Machine-learning estimates, not calculations

ML-r²SCAN+rVV10 gives a La2Hf2O7(110)/Na2PtO2(001) stack a work of separation W_sep of 0.75 J m-2.